Formula	Functional	Remark	Result
KNbO3/LaAl0.75In0.25O3 on SrTiO3(001)	an ML model of a dielectric-dependent hybrid + spin-orbit coupling	this method failed a lab check	VBM of KNbO3 relative to LaAl0.75In0.25O3 0.05 eV
β-AlIn0.5Ga0.5O3/β-(Al0.375Ga0.625)2O3 heterostructure on a (010) β-AlIn0.5Ga0.5O3 substrate	an ML model of a dielectric-dependent hybrid + spin-orbit coupling	this method failed a lab check	VBM of β-AlIn0.5Ga0.5O3 relative to β-Al0.75Ga1.25O3 -0.12 eV
β-Al0.5In0.25Ga1.25O3/β-Al0.75In0.25GaO3 heterostructure on a (010) β-Al0.75Ga1.25O3 substrate	an ML model of a dielectric-dependent hybrid + spin-orbit coupling	this method failed a lab check	VBM of β-Al0.5In0.25Ga1.25O3 relative to β-Al0.75In0.25GaO3 0.09 eV
Ba0.5Pb0.5TiO3/SrSnO3 heterostructure on a (001) BiScO3 substrate	an ML model of a dielectric-dependent hybrid + spin-orbit coupling	this method failed a lab check	VBM of Ba0.5Pb0.5TiO3 relative to SrSnO3 1.49 eV
PbZr0.25Ti0.75O3/AgNbO3 heterostructure on a (001) AgNbO3 substrate	an ML model of a dielectric-dependent hybrid + spin-orbit coupling	this method failed a lab check	VBM of PbZr0.25Ti0.75O3 relative to AgNbO3 0.19 eV
SrZrO3/PbHfO3 on PbHfO3(001)	an ML model of a dielectric-dependent hybrid + spin-orbit coupling	this method failed a lab check	VBM of SrZrO3 relative to PbHfO3 -1.27 eV
KTaO3/Ba0.5Sr0.5TiO3 heterostructure on a (001) LaInO3 substrate	an ML model of a dielectric-dependent hybrid + spin-orbit coupling	this method failed a lab check	VBM of KTaO3 relative to Ba0.5Sr0.5TiO3 -0.29 eV
Y0.5Bi0.5Al0.75Sc0.25O3/LaScO3 heterostructure on a (001) PbTiO3 substrate	an ML model of a dielectric-dependent hybrid + spin-orbit coupling	this method failed a lab check	VBM of Y0.5Bi0.5Al0.75Sc0.25O3 relative to LaScO3 0.73 eV
Sr0.5Pb0.5Zr0.25Ti0.75O3/SrSn0.5Ti0.5O3 on PrScO3(001)	an ML model of a dielectric-dependent hybrid + spin-orbit coupling	this method failed a lab check	VBM of Sr0.5Pb0.5Zr0.25Ti0.75O3 relative to SrSn0.5Ti0.5O3 1.16 eV
KTa0.75Nb0.25O3/BiAl0.5Y0.5O3 heterostructure on a (001) KTaO3 substrate	an ML model of a dielectric-dependent hybrid + spin-orbit coupling	this method failed a lab check	VBM of KTa0.75Nb0.25O3 relative to BiAl0.5Y0.5O3 -0.55 eV
PbSn0.5Ti0.5O3/SrHf0.75Sn0.25O3 on KTaO3(001)	an ML model of a dielectric-dependent hybrid + spin-orbit coupling	this method failed a lab check	VBM of PbSn0.5Ti0.5O3 relative to SrHf0.75Sn0.25O3 1.32 eV
AgNbO3/PbSnO3 on AgNbO3(001)	an ML model of a dielectric-dependent hybrid + spin-orbit coupling	this method failed a lab check	VBM of AgNbO3 relative to PbSnO3 0.28 eV